# Approximate values from a learned model for real and hypothetical materials (not simulated directly)

Sr5Ta4O15 (P-3c1, no. 165) by ML-r2SCAN shifted to the HSE06 gap → direct optical absorption onset E_onset at 1 μm⁻¹ 5.2 eV
Rb2Tl3PuO6 (C2/m, no. 12) by ML-r2SCAN+U shifted to the HSE06 gap → direct optical absorption onset E_onset at 1 μm⁻¹ 2.6 eV